Learned estimates of DFT results for possibly hypothetical materials (not first-principles results):

At the ML-r2SCAN+rVV10 level, Ir2LiTe4 (space group P-3m1, #164) shows a bulk modulus of 56 GPa.

According to ML-DFT-r2SCAN, Al3ScLu2O9 (space group C2/m, #12) has an ε(0) of 13.6.

At the ML-DFT-r2SCAN level, PtSrSi3 (space group I4mm, #107) shows a formation energy of -0.70 eV atom⁻¹.

At the ML-DFT-HSE06 level, Ra7AgTi6Ir2O24 (space group P1) shows a formation energy of -2.60 eV atom⁻¹.

At the ML-r2SCAN+rVV10 level, the (33-1) surface of CdZn2TeSe2 (space group Cc) shows a surface energy of 0.46 J/m².

According to ML-r2SCAN on a learned potential's paths, Ag vacancy migration in silver gallium oxide (space group R-3m, #166) (ion charge: 1, path: the easiest) has an activation barrier for hopping of 0.51 eV.

According to ML-DFT-r2SCAN, AuLu on top of amorphous HfO2 (remark: a learned potential made the glass; this method failed a lab check) has a Φ_m,eff of 3.38 eV.

According to ML-r2SCAN+rVV10 with HSE06 band edges, C2/c Al2Ge2O7(110) on Fd-3m Ge(110) has a valence band offset (Al2Ge2O7 relative to Ge) of -4.20 eV.

According to ML-DFT-r2SCAN, amorphous B52La48 oxide (remark: a learned potential made the glass) has a zero-frequency dielectric constant of 14.7.

At the ML model of a dielectric-dependent hybrid + SOC level, the β-In0.25Ga1.75O3–β-AlIn0.25Ga0.75O3 heterointerface (substrate: β-Al1.25In0.5Ga0.25O3(−201)) (remark: this method failed a lab check) shows a valence band offset (β-In0.25Ga1.75O3 relative to β-AlIn0.25Ga0.75O3) of 0.19 eV.

According to ML-r2SCAN+rVV10, the Na3Sb(0001) [P63/mmc]/RbSmSe2(11-20) [R-3m] interface (remark: this method failed a lab check) has a work of separation (WoS) of 0.56 J/m².

According to ML-DFT-r2SCAN, a dilute Co dopant in rhenium (space group P63/mmc, #194) has a solution energy relative to the elemental solute of 0.26 eV.

At the ML-r2SCAN with HSE06's shift level, a-Se-As-Te-Y (25 at.% As, 25 at.% Te and 22 at.% Y, balance Se) (remark: a learned potential made the glass; this method failed a lab check) shows a predicted optical band gap E_g from the Tauc plot of 1.32 eV.

According to ML-DFT-r2SCAN, MgGa2 on a Si(110) substrate has a specific interfacial energy of 0.77 J/m².

At the ML-r2SCAN+rVV10 level, CsGa2SnTe3 (space group P21/c) shows a directionally averaged lattice thermal conductivity κ_l at 300 K for a monoisotopic composition (Peierls–Boltzmann equation, r2SCAN) of 0.47 W m⁻¹ K⁻¹.

According to ML-DFT-r2SCAN, neutral V_{La} in Al3MgLa (space group I4mm, #107) (La-rich) has a ΔE_f of 3.36 eV.